# Properties predicted by machine learning for real and hypothetical materials

When a Re(10-11)/CaO2(001) junction is calculated with ML-r2SCAN+rVV10 (remark: this method failed a lab check), the ideal work of separation is 6.28 J/m².